This document contains no calculations or measurements, only machine-learned estimates of what each named method would give. Some random noise has been added.

For a system consisting of the nearest-neighbour pair of Zr substituting for Si and Li at a site normally held by Ge in SiGe, the ML-estimated HSE06 neutral binding energy (referenced to the two isolated neutral defects, positive if pairing is favoured) is 3.0 eV.
Question: For the Cr_Si substitutional defect as a nearest neighbour of Ba occupying one Si site in SiGe, ordered as zinc blende (the real alloy is random), what is the pair binding energy (energy of the isolated neutral defects minus that of the neutral pair) in ML-estimated HSE06? Answer: 1.2 eV.
ML-estimated HSE06 vacancy-dopant cluster binding energy (amount by which the neutral cluster lies below all its isolated neutral parts) for a complex of one vacancy and two Bi and two Sn on adjoining lattice sites in germanium: about 3.82 eV.
For a pair of adjacent defects in SiGe comprising Ta on the Ge sublattice and an interstitial Cu atom, we find the ML-estimated HSE06 neutral complex binding energy to be 0.7 eV.
Estimated neutral binding energy (referenced to the two isolated neutral defects, positive if pairing is favoured) for the first-neighbour pair formed by Ni on the Si sublattice and Mg occupying one Ge site in SiGe (ML-estimated HSE06): 1.44 eV.
ML-estimated HSE06 puts the neutral-interstitial binding energy for an extra Ni atom between lattice sites trapped by a dopant-vacancy complex of composition SV in Si at about 3.10 eV.
